Surrogate-model predictions

P-6m2 LiPd(0001) on P6_3/mmc Be(0001) was studied in estimated r2SCAN+rVV10, where its work of separation equals 3.29 J/m². Pm-3m SrMg(100) on I41md TaP(001) was studied in estimated r2SCAN+rVV10, where its work of separation equals 2.85 J/m².